Provenance: each value below was estimated by a machine-learned model emulating the named method, and none was calculated or measured. Some random noise has been added.

Estimated HSE06 hybrid DFT predicts the E_bind (energy cost of separating the pair) for neutral defects for Sr on Zn's site next to interstitial Ta in wurtzite ZnO (P63mc) to be 0.6 eV.
Within estimated r2SCAN+rVV10, the impurity-modified work of separation for the interface between Sb(0001) and fluorite-structured SrF2(111) containing 10.8 Al atoms per square nanometre (remark: this method failed a lab check: a work of adhesion's change between two substrates) comes to 0.29 J/m^2.
We report the estimated HSE06 hybrid DFT binding energy E<sub>b</sub> (energy cost of separating the pair) for neutral defects for P on Ge's site next to interstitial O in zinc-blende SiGe (F-43m, an ordered alloy) as about 0.8 eV.
Evaluating the relaxed work of separation (impurity left on the energetically preferred surface) for the interface between TiN(001) and TiSi2(111) (C49 type) containing O at an areal density of 13.1 nm^-2 (remark: this method has passed no lab check, and failed one on pairs that react) with estimated r2SCAN+rVV10 gives 0.2 J/m^2.
With estimated HSE06 hybrid DFT, the E_bind (isolated defects minus complex) for neutral pair from neutral constituents for a C–Br defect pair (C_S–Br_S) in 2H-MoS2 is about 0.8 eV.
Based on estimated HSE06 hybrid DFT, the E_bind (isolated defects minus complex) for neutral pair from neutral constituents for the vacancy-barium pair (V_Ge–Ba_Ge) in α-quartz GeO2 (P3121) is estimated at about 3.6 eV.
Estimated HSE06 hybrid DFT | a molybdenum–silver defect pair (MoSi–AgSi) in Si | binding energy (positive if they attract) (between neutral defects) | 0.4 eV
In the estimated HSE06 hybrid DFT description of Cl on Si's site next to Ta on Si's site in diamond cubic Si (Fd-3m), the binding energy (positive if they attract) (between neutral defects) is 2.39 eV.
When the Br_O–Mn_Cu center in cuprite Cu2O is treated with estimated HSE06 hybrid DFT, the binding energy of the complex (> 0 is attractive) for neutral defects is 0.1 eV.
Applied to substitutional rhenium next to interstitial cobalt in diamond cubic elemental silicon (#227), estimated HSE06 hybrid DFT gives the pair binding energy (neutral pair from neutral constituents, positive means attraction) as 1.7 eV.
Using estimated HSE06 hybrid DFT, we find that the binding energy for neutral pair from neutral constituents (positive means attraction) for a vacancy of Si next to interstitial Mn in beta-Si3N4 (P63/m) is 9.8 eV.
Estimated r2SCAN+rVV10 puts the interfacial work of separation for an overlayer of CuPd(110) on monoclinic tungsten trioxide-structured WO3(010) with C at a dose of 5.4e14 cm^-2 at the buried interface (remark: this method failed a lab check: a work of adhesion's change between two substrates) at about 0.8 J/m^2.
If estimated HSE06 hybrid DFT is used for S on Ge's site next to interstitial N in zinc-blende SiGe (F-43m, an ordered alloy), the resulting complex binding energy for neutral defects (positive if bound) is 1.95 eV.
The estimated HSE06 hybrid DFT result for the pair binding energy (neutral pair from neutral constituents, isolated defects minus complex) of vanadium on Si's site next to interstitial Nb in zinc-blende SiGe (F-43m, an ordered alloy) is 1.9 eV.
Q: What is the estimated HSE06 hybrid DFT E_bind for neutral pair from neutral constituents (positive if bound) for Sn on Al's site next to interstitial Al in zinc-blende AlAs (F-43m)? A: -0.2 eV.
Estimated HSE06 hybrid DFT predicts the overall binding energy for a dopant-vacancy complex of composition SIn3V in Si (remark: all defects neutral) to be 7.66 eV.
